compound; space group; method; shear modulus G [GPa]
NdLu2SeS2; P4/m; ML-r2SCAN meta-GGA; 46.2
Ba4Fe4Cu2Rh2Au3; C2; ML-r2SCAN meta-GGA; 20.7
CsDyZnTe3; Cmcm; ML-r2SCAN+rVV10; 14.7
La4ZrSn3; I4/mcm; ML-r2SCAN meta-GGA; 27.3